ML-HSE06+SOC gives the MgS₀.₁₂₅Te₀.₈₇₅/CdS₀.₁₈₇₅Se₀.₁₂₅Te₀.₆₈₇₅ heterojunction grown on CdSe₀.₂₅Te₀.₇₅(110) (remark: this method failed a lab check) a valence-band edge of the first layer above that of the second layer of -0.5 eV. ML-r2SCAN+rVV10 gives CsIn2I14Cl7 [Pmma] a hole eff. mass of 2.5 mₑ.